Estimates, from a fitted model

For Sr4BiSbO: ML-estimated average volume per atom ≈ 30.8 Å^3
For Pb0.552Cd0.2675Mn0.0055Sr0.175F2: ML-estimated average volume per atom ≈ 16.03 Å^3
For monoclinic Sr2As2H10N2CO11 (space group P2_1/c): ML-estimated average volume per atom ≈ 10.91 Å^3
For rhombohedral TbSi7Sb3 (space group R-3c): ML-estimated average volume per atom ≈ 21.2 Å^3
For Sc3TlO: ML-estimated average volume per atom ≈ 16.71 Å^3
For Te0.6Sb0.88Bi1.12Se2.4: ML-estimated average volume per atom ≈ 28.5 Å^3
For LaGeI: ML-estimated average volume per atom ≈ 31.0 Å^3
For ZnTeS3: ML-estimated average volume per atom ≈ 24.2 Å^3
For GaCuH8N4I4: ML-estimated average volume per atom ≈ 16.53 Å^3
For Li3Al4Zn2: ML-estimated average volume per atom ≈ 15.95 Å^3
For Ce6S4BrP3: ML-estimated average volume per atom ≈ 25.1 Å^3
For TbSn4Cu3O12: ML-estimated average volume per atom ≈ 11.23 Å^3
For K2Zn4Si4Ni2O15: ML-estimated average volume per atom ≈ 13.76 Å^3
For Mn2ScIrO6: ML-estimated average volume per atom ≈ 11.14 Å^3
For Ge2P6W4O25 (space group P-3): ML-estimated average volume per atom ≈ 13.27 Å^3
For monoclinic NaYbW2O8 (space group P2/c): ML-estimated average volume per atom ≈ 12.48 Å^3